These calculated values have been blurred a little, so none is exact

According to approximate DFT-HSE06, a hydrogen–nitrogen defect pair (Hᵢ–N_O) in cubic Y₂O₃ [Ia3̄] has a transition level above valence band (+3/0) of 1.87 eV. At the approximate DFT-HSE06 level, a magnesium–arsenic defect pair (MgSi–AsSi) in α-quartz SiO₂ (remark: the host may rearrange around As_Si–Mg_Si(+2); the host may rearrange around As_Si–Mg_Si(+1)) shows a transition level above valence band (+2/+1) of 0.55 eV. At the approximate DFT-r2SCAN level, migration of the Pd_Rh–v_Rh pair in fcc Rh shows a migration barrier (in all three dimensions) of 1.79 eV. At the approximate DFT-HSE06 level, a strontium–aluminum defect pair (SrZr–AlZr) in m-ZrO₂ shows a binding energy (positive if they attract) (Al_Zr(-1) + Sr_Zr(-2) → Al_Zr–Sr_Zr(-3)) of 0.02 eV. At the approximate DFT-r2SCAN level, migration of the F_O–v_O pair in rock-salt MgO (q = +3) (remark: The guest and the vacancy have formal charges of one sign, so they may repel, and be kept together only by the definition) shows a migration barrier (in all three dimensions) of 1.87 eV. At the approximate DFT-HSE06 level, an arsenic–aluminum defect pair (AsN–AlGa) in hexagonal GaN shows a binding energy (positive if they attract) (Al_Ga(0) + As_N(+1) → Al_Ga–As_N(+1)) of 0.27 eV. At the approximate DFT-r2SCAN level, H migration by the interstitial mechanism in Pt [Fm-3m] (fcc) shows a migration barrier (in all three dimensions) of 0.54 eV. At the approximate DFT-HSE06 level, a vacancy–lithium defect pair (VBe–LiBe) in wurtzite BeO (remark: Li_Be–v_Be(+1) can rearrange into a lower defect; Li_Be–v_Be can rearrange into a lower defect) shows a binding energy (positive if they attract) (Li_Be(0) + v_Be(+1) → Li_Be–v_Be(+1)) of 0.52 eV. At the approximate DFT-HSE06 level, an oxygen–gallium defect pair (Oᵢ–Ga_In) in c-In₂O₃ shows a transition level above valence band (+2/+1) of 0.67 eV. According to approximate DFT-r2SCAN, tin hopping between interstitial positions in rutile TiO₂ (q = +4) has a migration barrier (along [1 0 0]) of 1.46 eV. At the approximate DFT-HSE06 level, palladium hopping between interstitial positions in monoclinic HfO₂ (q = +2) shows a migration barrier (within the (1 0 0) plane) of 4.12 eV. According to approximate DFT-HSE06, a nitrogen–lanthanum defect pair (NO–LaZr) in zircon (ZrSiO₄) (remark: La_Zr–N_O(+5) may not be converged; La_Zr–N_O(+4) may not be converged; the host may rearrange around La_Zr–N_O(+4); the host may rearrange around La_Zr–N_O(+5)) has a transition level above valence band (+5/+4) of 0.66 eV. According to approximate DFT-HSE06, a lanthanum–lanthanum defect pair (LaCa–LaCa) in cubic CaF₂ [Fm3̄m] has a transition level above valence band (+1/0) of 7.61 eV. According to approximate DFT-HSE06, a zinc–carbon defect pair (ZnAl–CAl) in α-Al₂O₃ has a binding energy (positive if they attract) (C_Al(+1) + Zn_Al(0) → C_Al–Zn_Al(+1)) of 1.34 eV. According to approximate DFT-HSE06, Zr vacancy in HfZrO4 [Pc] (an ordered alloy) (remark: v_Zr can rearrange into a lower defect) has a transition level above valence band (-2/-4) of 1.68 eV. At the approximate DFT-HSE06 level, a hafnium–hafnium defect pair (HfSi–HfSi) in β-Si₃N₄ shows a transition level above valence band (0/-1) of 4.6 eV.